{"compound": "orthorhombic Pd2CuS4", "space_group": "Cmmm", "system": "neutral vacancy on the sulfur sublattice (V_S), μ_S at the S-rich limit", "method": "ML-DFT-r2SCAN", "energy of formation [eV]": 1.32}
{"compound": "rhombohedral Ga4B6O15", "space_group": "R3", "system": "oxygen self-interstitial (O_i)", "method": "ML-r2SCAN with HSE06 band edges", "remark": "further charges may be stable", "transition level ε(0/1-) measured from the VBM [eV]": 2.60}